AlSiAsS (P3m1, no. 156), evaluated at temperature T = 300 K by ML-r2SCAN+rVV10 -> isotopically pure lattice thermal conductivity 37 W m-1 K-1
GdY2N3 (P-3m1, no. 164), evaluated at temperature T = 300 K by ML-DFT-r2SCAN -> isotopically pure lattice thermal conductivity 12.1 W m-1 K-1
AgRhPbSe4 (Imma), at 300 K by ML-r2SCAN+rVV10 -> isotopically pure lattice thermal conductivity 2.55 W m-1 K-1
Ra2Ti4O9F2 (P1, no. 1), evaluated at temperature T = 300 K by ML-DFT-r2SCAN -> isotopically pure lattice thermal conductivity 2.40 W m-1 K-1